Cu2CrTe4 in P-42m, tetragonal, (101)-oriented surface by ML-RPBE => adsorption energy of H by RPBE 0.2 eV
Pt5Si in C2/m, monoclinic, (023)-oriented surface by ML-r²SCAN => adsorption energy of H by r2SCAN -0.6 eV
Eu3InN in Pm-3m, cubic, (100)-oriented surface by an ML model of the study of adsorption in HSE06 (starting from r²SCAN's structures) => adsorption energy of H by HSE06 -0.8 eV
ZrRuGa4 in F-43m, cubic, (110)-oriented surface by ML-RPBE => adsorption energy of N by RPBE -0.4 eV
TmRh2Ge2 in I4/mmm, tetragonal, (103)-oriented surface by an ML model of the study of adsorption in HSE06 (starting from r²SCAN's structures) => adsorption energy of OH by HSE06 -1.0 eV
Pt5AlP in P4/mmm, (001) surface by ML-r²SCAN => adsorption energy of OOH by r2SCAN 3.2 eV
ordered Ga0.25Al0.75P in I-42m, tetragonal, (102)-oriented surface by ML-r²SCAN => adsorption energy of H2O by r2SCAN -1.2 eV
SmUGe in I4/mmm, tetragonal, (110)-oriented surface by ML-RPBE => adsorption energy of H by RPBE -0.6 eV
In2Pt4Ga3 in Cmce, orthorhombic, (010)-oriented surface by ML-RPBE => adsorption energy of OOH by RPBE 3.4 eV
TiNSi in P63/mmc, hexagonal, (10-12)-oriented surface by ML-r²SCAN => adsorption energy of OH by r2SCAN -1.8 eV
SmZrSb in I4/mmm, (001) surface by ML-RPBE => adsorption energy of H by RPBE -0.1 eV
Y3C2 in R-3m, (0001) surface by an ML model of the study of adsorption in HSE06+D4 (starting from r²SCAN's structures) => adsorption energy of H by HSE06+D4 -1.2 eV